Calculated results with some random noise added

Crystal & Symmetry & Case & Functional & Remark & Result \\
\hline
HfZrO4 & Pc & C on O's site next to W on Hf's site, an ordered alloy & approximate HSE06 & some electrons of C_O–W_Hf(-4) may be the host's own; some electrons of C_O–W_Hf(-5) may be the host's own & ε(-4/-5) referenced to the valence band edge 5.18 eV \\
wurtzite GaN & - & extra, interstitial N atom beside an In_Ga substitution & approximate HSE06 & - & +2/+1 charge-state transition energy above the VBM 0.51 eV \\
zinc-blende GaAs & - & Zn on Ga's site next to interstitial H & approximate HSE06 & at or just beyond a band edge in HSE06 & position of the 0/-2 level above the VBM 1.32 eV \\
theta-Al2O3 & - & O vacancy and a vacancy on the Al sublattice side by side & approximate HSE06 & - & transition level above valence band (0/-1) 1.37 eV \\
rhombohedral perovskite LaAlO3 & - & Ca_La-V_La complex & approximate HSE06 & the host may rearrange around Ca_La–v_La(0); Ca_La–v_La(-4) may not be converged & location of ε(0/-4) above the valence band edge 0.81 eV \\
A-La2O3 & - & Si at a site normally held by La next to substitutional F on the O site & approximate HSE06 & some electrons of F_O–Si_La(-5) may be the host's own; F_O–Si_La(-5) may not be converged; the host may rearrange around F_O–Si_La(-5) & 0/-5 level relative to the VBM 4.98 eV \\
wurtzite AlN & - & O substituting for N paired with the Zn_Al substitutional defect at nearest-neighbour distance & approximate HSE06 & at or just beyond a band edge in HSE06 & transition level above valence band (0/-2) 5.66 eV \\
4H-SiC & - & one Ge atom in place of a host Si atom as a nearest neighbour of one B atom in place of a host Si atom & approximate HSE06 & at or just beyond a band edge in HSE06 & (+1/0) level measured from the valence band maximum -0.09 eV \\
ferroelectric orthorhombic HfO2 & - & N_O-Y_Hf pair & approximate HSE06 & - & energy of the +1/0 transition above the valence band top 2.46 eV \\
beta-Ga2O3 & C2/m & Be on Ga's site next to Be on Ga's site & approximate HSE06 & - & E(0/-1) − E_VBM 0.66 eV \\
monoclinic ZrO2 & - & complex of a C_O substitution and F replacing an O atom & approximate HSE06 & - & +5/-1 thermodynamic level (from VBM) 2.66 eV \\
rutile SnO2 & - & O vacancy paired with the O vacancy & approximate HSE06 & at or just beyond a band edge in HSE06 & +2/+1 charge-state transition energy above the VBM 3.23 eV \\